Estimated by a model fitted to DFT

We ran surrogate r2SCAN+rVV10 on GaS(0001)/V2MoO8(010) and found that its work of separation W_sep is 0.26 J/m².